Surrogate-model predictions

Q: What does surrogate r2SCAN+rVV10 give for a film of Ir4Si5(001) on calcium zirconate (010) (remark: this method failed a lab check: work of separation)?
A: The W_sep is 1.77 J m⁻².

Q: What does surrogate r2SCAN+rVV10 give for a film of molybdenum trioxide (100) on cubic gallium nitride (110)?
A: The W_sep is 0.44 J m⁻².